These calculated values have been blurred a little, so none is exact

{"formula": "θ-Al2O3", "sg": "C2/m", "case": "Cl_i migration, -1 charge state", "xc": "approximate r²SCAN", "migration barrier (along [0 1 0]) [eV]": 0.57}